Approximate values from a learned model (not calculations).

When a Zn-on-Ba antisite defect in Ba7Hf2ZnF24 (space group P4/n) is calculated with ML-DD-RSH-CAM (remark: further charges may be stable), the transition level above valence band (+1/0) is 3.60 eV.